Predictions of a model fitted to DFT for known or invented materials

ML-r2SCAN+rVV10 with HSE06 band edges gives P63mc GaN(0001)A on P63/mmc MoS2(0001), fit 2 a band offset VBM(film) − VBM(substrate) of -1.9 eV. ML-r2SCAN+rVV10 with HSE06 band edges gives a film of P4₂/mmc platinum(II) sulfide (112) on P2₁ ditellurium pentoxide (001) a band offset VBM(film) − VBM(substrate) of 2.4 eV. ML-r2SCAN+rVV10 with HSE06 band edges gives P2/c GdTaO4(001) on I41/amd HfSiO4(101) (remark: 4f levels left out) a band offset VBM(film) − VBM(substrate) of -0.6 eV. ML-r2SCAN+rVV10 with HSE06 band edges predicts that a film of R3m molybdenum disulfide (0001) on P4̄m2 Si₃Ge(112) [diamond structure (110)] has a band offset VBM(film) − VBM(substrate) of -0.2 eV. ML-r2SCAN+rVV10 with HSE06 band edges predicts that a film of Fm3̄m barium telluride (100) on Fd3̄m magnesium scandium sulfide (100) has a band offset VBM(film) − VBM(substrate) of 1.6 eV. ML-r2SCAN+rVV10 with HSE06 band edges predicts that 4H SiC(11-20) on Fm-3m HoN(100) (remark: 4f levels left out) has a band offset VBM(film) − VBM(substrate) of 0.0 eV. ML-r2SCAN+rVV10 with HSE06 band edges gives a film of P4/nmm tin monoxide (001) on F4̄3m beryllium selenide (110) a band offset VBM(film) − VBM(substrate) of 1.3 eV. ML-r2SCAN+rVV10 with HSE06 band edges predicts that a film of P3̄m1 platinum disulfide (0001) on P3̄m1 lanthanum oxide (0001) has a band offset VBM(film) − VBM(substrate) of 0.5 eV. ML-r2SCAN+rVV10 with HSE06 band edges predicts that Pm-3m Ca3PN(100) on Fd-3m MgAl2O4(100) has a band offset VBM(film) − VBM(substrate) of 4.4 eV. ML-r2SCAN+rVV10 with HSE06 band edges predicts that a film of Cmcm aluminum titanate (010) on Fd3̄m zinc aluminate (110) has a band offset VBM(film) − VBM(substrate) of -0.4 eV. ML-r2SCAN+rVV10 with HSE06 band edges gives a film of P6/mmm lithium nitride (101̄0) on P6₃mc zinc oxide (101̄0), lattice match 3 a band offset VBM(film) − VBM(substrate) of 1.9 eV. ML-r2SCAN+rVV10 with HSE06 band edges gives Fm-3m CaO(100) on I41/amd ZrSiO4(110), fit 2 a band offset VBM(film) − VBM(substrate) of 2.5 eV. ML-r2SCAN+rVV10 with HSE06 band edges gives a film of P4/mbm rubidium tetrafluoroaluminate (001) on P6₃/mmc molybdenum disulfide (0001) a band offset VBM(film) − VBM(substrate) of -2.1 eV. ML-r2SCAN+rVV10 with HSE06 band edges predicts that P21/c ZrO2(11-1) on F-43m ZnTe(110) has a band offset VBM(film) − VBM(substrate) of -3.0 eV. ML-r2SCAN+rVV10 with HSE06 band edges predicts that Fm-3m PbSe(110) on Cmc21 Gd3GaO6(110) (remark: 4f levels left out) has a band offset VBM(film) − VBM(substrate) of 2.5 eV. ML-r2SCAN+rVV10 with HSE06 band edges gives a film of Cmcm BaPdS₂(010) on F4̄3m indium phosphide (100), lattice match 2 a band offset VBM(film) − VBM(substrate) of -0.6 eV.